Estimated by a model fitted to DFT

| Formula | Symmetry | System | Method | Remark | Result |
|---|---|---|---|---|---|
| sinoite (Si2N2O) | - | nearest-neighbour pair of substitutional B on the Si site and a single K interstitial | surrogate HSE06 | shallow levels aren't counted | ε(+1/0) − E_V 0.62 eV |
| monoclinic HfO2 | - | I on O's site next to Lu on Hf's site | estimated HSE06 | shallow levels aren't counted | transition level above valence band (+4/+2) 0.68 eV |
| cuprite Cu2O | - | complex of B in place of one Cu atom and Zn in place of one Cu atom | ML-HSE06 | shallow levels aren't counted | transition level above valence band (+2/+1) 0.72 eV |
| SiGe, ordered as zinc blende (the real alloy is random) | - | extra Fe atom between lattice sites as a nearest neighbour of the B-on-Ge substitution | estimated HSE06 | shallow levels aren't counted | transition level for 0/-1 relative to the VBM 0.92 eV |
| zircon (ZrSiO4) | - | Ba substituting for Si paired with N in place of one O atom | ML-predicted HSE06 | shallow levels aren't counted | ε(0/-1) − E_V 2.66 eV |
| beta-Si3N4 | - | Be on Si's site next to interstitial K | ML-estimated HSE06 | shallow levels aren't counted | ε(0/-1) − E_V 0.87 eV |
| diamond | - | one Al atom in place of a host C atom next to an interstitial Cl atom | surrogate HSE06 | shallow levels aren't counted | position of the +2/+1 level above the VBM 0.14 eV |
| monoclinic ZrO2 | - | complex of substitutional La on the Zr sublattice and an extra, interstitial C atom | surrogate HSE06 | shallow levels aren't counted | -2/-3 charge-state transition energy above the VBM 3.88 eV |
| α-Al2O3 | - | H interstitial directly beside interstitial Cu | ML-HSE06 | shallow levels aren't counted | +4/+3 charge-state transition energy above the VBM 0.38 eV |
| wurtzite ZnO | - | V_O-Li_i complex | surrogate HSE06 | shallow levels aren't counted | (+3/+1) level measured from the valence band maximum 1.14 eV |
| alpha-GaN | - | Cd_Ga-Y_Ga pair | ML-HSE06 | shallow levels aren't counted | +1/0 charge-state transition energy above the VBM 0.01 eV |
| bixbyite In2O3 | - | 1NN complex of N on the O sublattice with Li at an interstitial site | estimated HSE06 | shallow levels aren't counted | +1/0 ionization level above the VBM 1.41 eV |
| cubic BN | - | Cl interstitial paired with Nb on the B sublattice at nearest-neighbour distance | surrogate HSE06 | shallow levels aren't counted | energy of the +1/0 transition above the valence band top 3.67 eV |
| HfZrO4 | Pc | complex of the La-on-Hf substitution and one Li atom in place of a host Zr atom at nearest-neighbour separation, an ordered alloy | ML-HSE06 | shallow levels aren't counted | ε(-2/-4) − E_V 2.05 eV |
| zinc-blende InP | - | F on P's site next to interstitial H | surrogate HSE06 | shallow levels aren't counted | energy of the +3/+1 transition above the valence band top 0.25 eV |
| diamond-cubic Ge | Fd-3m | indium in place of one germanium atom beside silver substituting for germanium | ML-predicted HSE06 | shallow levels aren't counted | transition level above valence band (0/-1) 0.19 eV |
| hafnon (HfSiO4) | - | I_O-V_Hf complex | surrogate HSE06 | shallow levels aren't counted | -1/-3 level relative to the VBM 2.78 eV |
| cubic Y2O3 | Ia-3 | vacancy of Y next to interstitial vanadium (V, which isn't a vacancy) | estimated hybrid DFT (HSE06) | shallow levels aren't counted | (3+/2+) level relative to the valence band maximum 0.62 eV |
| InGaZnO4 | P2/m | La substituting for In adjacent to Zn occupying one Ga site, an ordered alloy | ML-HSE06 | shallow levels aren't counted | ε(+1/0) referenced to the valence band edge 0.22 eV |
| wurtzite AlN | P63mc | Sn on Al's site next to a vacancy of Al | ML-HSE06 | shallow levels aren't counted | 0/-1 level, VBM-referenced 2.04 eV |
| 4H-SiC | P63mc | Co on C's site next to vanadium (V, which isn't a vacancy) on Si's site | estimated HSE06 | shallow levels aren't counted | E(+2/+3) - E_VBM 0.15 eV |
| quartz (SiO2) | P3221 | Cu on Si's site next to Na on Si's site | estimated HSE06 | shallow levels aren't counted | ε(0/-1) above the valence band maximum 2.39 eV |
| β-Ga2O3 | - | substitutional Si on the Ga site immediately neighbouring the Cu interstitial | estimated HSE06 | shallow levels aren't counted | location of ε(+2/0) above the valence band edge 3.7 eV |
| cubic ZnTe | - | tantalum substituting for zinc beside substitutional tantalum on the zinc sublattice | ML-estimated HSE06 | shallow levels aren't counted | position of the +2/+1 level above the VBM 1.29 eV |